Surrogate-model predictions

| crystal | symmetry | system | functional | remark | result |
|---|---|---|---|---|---|
| InGaAs2 | P-4m2 | B migration by the interstitial mechanism, ordered zinc-blende, charge -1 | ML-estimated r²SCAN | - | migration barrier 1.01 eV |
| hexagonal La2O3 | P-3m1 | interstitial Mn next to interstitial O | ML-predicted HSE | - | E_b (neutral defects, positive means attraction) 2.71 eV |
| beta-silicon nitride | - | Mg substitutional on Si adjacent to a Sc substitutional on Si (MgSi–ScSi) | estimated HSE | shallow levels aren't counted | (+1/0) charge transition level above the VBM 0.29 eV |
| β-gallium(III) oxide | - | As substitutional on Ga adjacent to a Mg substitutional on Ga (AsGa–MgGa) | surrogate HSE | - | E_b (Fermi level at the host's own trapped hole's level, positive means attraction) 0.27 eV |